Estimates from a network trained on simulations (not calculations):

ML-r2SCAN run on Ag1 Bi1 Hf1 S4 in Amm2, #38 finished: electronic permittivity = 9.1
ML-B3LYP run on Ga3AlN4 in Cm finished: electronic permittivity = 4.83
ML-r2SCAN run on scheelite holmium arsenate finished: electronic permittivity = 3.71
ML-r2SCAN run on Ca2 Cd1 Ir1 O6 in P21/c, #14 finished: electronic permittivity by r2SCAN = 6.84